{"compound": "bilayer Hf5P2S4", "method": "ML-r2SCAN+rVV10", "remark": "this method failed a lab check", "work of separation W_sep [J m⁻²]": 0.39}
{"compound": "VN(100)/ML phosphorene junction", "method": "ML-r2SCAN+rVV10", "energy per unit area to separate the interface into unrelaxed slabs [J m⁻²]": 0.8}
{"compound": "ZrAs/ZnO(10-10) stack", "method": "ML-DFT-r2SCAN", "interfacial energy σ [J m⁻²]": -1.6}
{"compound": "amorphous Ta40Sc26La23Si11 oxide", "method": "ML-r2SCAN+rVV10", "remark": "a learned potential made the glass", "density (d) [g/cm^3]": 6.3}
{"compound": "La2(CN2)3", "space_group": "C2/m", "system": "(0 0 1) facet, from the bulk band edges", "method": "ML-DFT-HSE06", "ionisation energy [eV]": 6.0}
{"compound": "La3SbO3", "space_group": "C2/m", "system": "substitutional N on the O site", "method": "ML-r2SCAN with HSE06 band edges", "remark": "further charges may be stable", "(0/+) thermodynamic transition level above the valence band edge [eV]": 0.0}
{"compound": "Ag2SiS3", "space_group": "Cmc21", "method": "ML-DFT-r2SCAN", "ε∞ (r2SCAN)": 6.2}
{"compound": "amorphous Ba53Ga24Si19Sn4 oxide", "method": "ML-DFT-r2SCAN", "remark": "a learned potential made the glass", "static k value": 13}
{"compound": "In0.1875Ga0.8125As0.25Sb0.75–In0.75Ga0.25As0.3125P0.6875 heterointerface (substrate: InP(001))", "method": "ML-HSE06 with spin–orbit coupling", "remark": "this method failed a lab check", "conduction-band offset (In0.75Ga0.25As0.3125P0.6875 minus In0.1875Ga0.8125As0.25Sb0.75) [eV]": -0.3}
{"compound": "HfN(001) (rock salt type)/Pt3Sn(111) interface", "method": "ML-r2SCAN+rVV10", "remark": "this method failed a lab check", "W_sep [J m⁻²]": 3.5}
{"compound": "Ba2Tl2Zn2O", "space_group": "I4/mmm", "system": "Ba migration by the interstitial mechanism, charge: 2, path: the easiest", "method": "ML-HSE06 on a learned potential's paths", "E_mig [eV]": 0.6}
{"compound": "La2RuCu2", "space_group": "C2/m", "system": "(221) surface", "method": "ML-DFT-r2SCAN", "surface energy σ [J m⁻²]": 0.9}
{"compound": "NaCaBiCl6", "space_group": "P-31c", "method": "ML-r2SCAN+rVV10 and HSE06", "high-frequency dielectric constant": 3.1}
{"compound": "PbV5(PO4)6", "space_group": "P1", "method": "ML-r2SCAN+U", "free-carrier plasma frequency [eV]": 0.3}
{"compound": "orthorhombic BeSiN2(010)/InSe(0001) (P63/mmc), lattice match 2", "method": "ML-r2SCAN+rVV10", "remark": "this method failed a lab check", "W_sep [J m⁻²]": 0.3}
{"compound": "body-centered tetragonal In", "system": "isolated Sr solute atom", "method": "ML-DFT-r2SCAN", "ΔH_sol (elemental solute reference) [eV]": -1.4}